Estimated by a model fitted to DFT

| formula | space group | case | method | remark | result |
|---|---|---|---|---|---|
| c-silicon | - | interstitial vanadium atom next to an interstitial Co atom | ML-predicted hybrid DFT (HSE06) | - | binding energy (isolated defects minus complex) for Co<sub>i</sub> (q = +1) + vanadium<sub>i</sub> (q = 0) ⇌ (Co<sub>i</sub>-vanadium<sub>i</sub>) (q = +1) 0.59 eV |
| zinc-blende cadmium telluride | F-43m | (Sb<sub>Cd</sub> + C<sub>Te</sub>) complex | ML-estimated hybrid DFT (HSE06) | - | binding energy (isolated defects minus complex) for neutral pair from neutral constituents 1.53 eV |
| HfZrO4 | Pc | Sc on Hf's site next to interstitial K, an ordered alloy | ML-hybrid DFT (HSE06) | shallow levels aren't counted | (2-/0) level relative to the valence band maximum 5.49 eV |
| bulk 2H-tungsten diselenide | - | interstitial B (B<sub>i</sub>) diffusion, q = +1 | ML-DFT (r2SCAN) | - | migration barrier 1.11 eV |
| monoclinic ZrO2 | P21/c | S on O's site next to Si on Zr's site | ML-predicted hybrid DFT (HSE06) | - | binding energy (isolated defects minus complex) for neutral pair from neutral constituents 1.62 eV |
| polar orthorhombic hafnium oxide | - | migration of the In<sub>Hf</sub>–v<sub>Hf</sub> pair, q = -5 | ML-estimated DFT (r2SCAN) | - | migration barrier 2.41 eV |
| α-quartz silica | P3<sub>2</sub>21 | (Te<sub>O</sub> + C<sub>O</sub>) complex | ML-predicted hybrid DFT (HSE06) | - | binding energy (isolated defects minus complex) for p-type limit, E<sub>F</sub> = E<sub>v</sub> 0.34 eV |
| zinc-blende ZnSe | F-43m | (Na<sub>Zn</sub> + In<sub>Zn</sub>) complex | ML-hybrid DFT (HSE06) | - | binding energy (isolated defects minus complex) for neutral pair from neutral constituents 2.81 eV |